According to ML-r²SCAN, the ZrBi (101̄0) surface (space group P6₃/mmc, No. 194) has a direction-averaged surface stress (tensile positive) of 1.1 N/m.